Estimates only: a machine-learned model predicted what each named method would give, and no value below is a calculation or measurement. Some random noise has been added.

For reference, the ML-predicted HSE06 binding energy (separated minus paired, all defects neutral) for the first-neighbour pair formed by Bi at a site normally held by Cd and a single H atom replacing Te in zinc-blende CdTe is 1.3 eV.
Note that the ML-predicted HSE06 binding energy (separated minus paired, all defects neutral) for the nearest-neighbour configuration of F substituting for O and one Si atom in place of a host O atom in Y2O3 is 3.16 eV.
The neutral-pair binding energy (positive when the pair is more stable than its separate neutral parts) for a single S atom replacing O and interstitial vanadium side by side in rutile GeO2, according to ML-predicted HSE06, is 0.1 eV.
The ML-predicted HSE06 value of the neutral complex binding energy for the B_W substitutional defect paired with one H atom in place of a host S atom at nearest-neighbour distance in bulk 2H-WS2 is 1.4 eV.
Note that the ML-predicted HSE06 binding energy (separated minus paired, all defects neutral) for W at an interstitial site directly beside an extra vanadium atom between lattice sites in AlN is 2.9 eV.
The ML-predicted HSE06 functional places the neutral-pair binding energy for the nearest-neighbour pair of a single Mn interstitial and one Ag atom in an interstitial position in monoclinic ZrO2 at about 0.6 eV.
Property: neutral binding energy (referenced to the two isolated neutral defects, positive if pairing is favoured); system: Se substituting for S with C occupying one S site as its nearest neighbour in monolayer MoS2; ML-predicted HSE06 value: 0.6 eV.
The association energy (energy released on pairing, with all species neutral) that ML-predicted HSE06 assigns to Bi at a site normally held by Ge and H on the O sublattice on neighbouring sites in rutile GeO2 is 2.1 eV.
The association energy (energy released on pairing, with all species neutral) that ML-predicted HSE06 assigns to CaF2 (Fm-3m) with a single Y atom replacing Ca sitting right next to an extra Pd atom between lattice sites is about 1.08 eV.
With exchange and correlation described by ML-predicted HSE06, the defect-pair binding energy for substitutional Te on the O site with the Ag interstitial as its nearest neighbour in CeO2 (Fm-3m) (remark: all defects neutral) is 0.08 eV.
Estimated pair binding strength (energy by which the neutral pair lies below its separate neutral constituents) for a single N atom replacing Se in the first coordination shell of the Mo monovacancy in monolayer MoSe2 (ML-predicted HSE06): 0.9 eV.
Using ML-predicted HSE06, we find that the pairwise binding energy for a defect pair in HfO2 (Pca21) with a single C atom replacing Hf next to a single Ta interstitial (remark: all defects neutral) is about 5.41 eV.
Question: For the 1NN complex of H on the O sublattice with an interstitial C atom in β-Ga2O3, what is the pair dissociation energy (energy needed to split the neutral pair into isolated neutral defects) in ML-predicted HSE06? Answer: about 1.5 eV.
For the pair dissociation energy (energy needed to split the neutral pair into isolated neutral defects) for an extra Nb atom between lattice sites next to Nb substituting for W in bulk 2H-WS2, the ML-predicted HSE06 value is 1.64 eV.
Turning to Al substituting for B directly beside a single vanadium atom replacing B in bulk hexagonal BN (remark: all defects neutral), the ML-predicted HSE06 defect-defect binding energy amounts to 0.99 eV.
Question: For substitutional Bi on the O site directly beside the N-on-O substitution in polar orthorhombic HfO2, what is the association energy (energy released on pairing, with all species neutral) in ML-predicted HSE06? Answer: about 1.3 eV.
At the ML-predicted HSE06 level, the binding energy (cost of moving the two defects far apart, all species neutral) for substitutional W on the Ga site paired with N substituting for O at nearest-neighbour distance in β-Ga2O3 is about 2.5 eV.
